Surrogate-model predictions

[ML-estimated r2SCAN] BN (P63/mmc), Cr migration by the interstitial mechanism, hexagonal, charge +1: migration barrier = 0.36 eV
[ML-predicted HSE06] 4H-silicon carbide, Pd(C)–S(C) center: pair binding energy (Pd(C)[-1] + S(C)[+1] -> (Pd(C)–S(C))[0], positive = bound) = 1.62 eV